Mo5Ta4V2Zn (space group P4/mmm)
functional: ML-r²SCAN
bulk modulus K: 216 GPa

Mo(110) contact to monolayer phosphorene
functional: ML-r2SCAN+rVV10
unrelaxed W_sep: 4.83 J/m^2

InN/Al0.0625Ga0.9375N on Al0.0625Ga0.9375N(0001)
functional: ML-HSE06+SOC
remark: this method failed a lab check
CBO (Al0.0625Ga0.9375N relative to InN): 1.40 eV

Ag6La5Si5V4 (space group P4mm), neutral vacant Ag site, Ag-rich limit
functional: ML-r²SCAN
defect formation energy: 0.62 eV

SnNi (space group Cmcm), (100) surface
functional: ML-GGA-PBEsol
surface energy: 1.28 J/m^2

LiOH(001) [P4/nmm]/Cu2ZnGeS4(110) [I-42m], coincidence cell 2
functional: ML-r2SCAN+rVV10
remark: this method failed a lab check
work of separation per unit area: 0.22 J/m^2

K0.5Ag0.5NbO3/KNbO3 heterojunction grown on KNbO3(001)
functional: an ML model of a dielectric-dependent hybrid+SOC
remark: this method failed a lab check
CBO (KNbO3 relative to K0.5Ag0.5NbO3): -0.06 eV

Sr3LaAs3 (space group R3c)
functional: ML-r²SCAN
G-modulus: 28.3 GPa

a-(ZrO2)0.75(Al2O3)0.156(Y2O3)0.094
functional: ML-r2SCAN+rVV10
remark: a learned potential made the glass
Young's modulus: 138 GPa

PbS6SiTh (space group P-1)
functional: ML-r²SCAN
E_f: -1.10 eV/atom

In0.125Al0.875N/Mg0.375Cd0.125Zn0.5O heterojunction grown on GaN(0001)
functional: ML-HSE06+SOC
remark: this method failed a lab check
VBO (In0.125Al0.875N relative to Mg0.375Cd0.125Zn0.5O): -0.23 eV

Na2Gd2Sc2TeO10 (space group P63/mmc), Na migration by the interstitial mechanism, charge: 1, path: the easiest
functional: ML-HSE06 on a learned potential's paths
migration energy: 0.43 eV

SiO2/HfO2 (amorphous, oxide dipole layer with Gd/Zr = 75/25)
functional: ML-r²SCAN
remark: a learned potential made the glass; this method failed a lab check; the HfO2 is largely crystalline
ΔVth: -0.352 V

ZnCdTe2 (space group Pmn21), Te on Zn's site
functional: ML-HSE
remark: further charges may be stable
ε(+/0) − Ev: 0.31 eV

a-(Nb2O5)0.63(Al2O3)0.3(B2O3)0.07
functional: ML-r2SCAN+rVV10
remark: a learned potential made the glass
Young's modulus: 78 GPa

β-Al0.25In0.25Ga1.5O3/β-AlGaO3 heterojunction grown on β-AlIn0.5Ga0.5O3(001)
functional: an ML model of a dielectric-dependent hybrid+SOC
remark: this method failed a lab check
CBO (β-AlGaO3 relative to β-Al0.25In0.25Ga1.5O3): 0.83 eV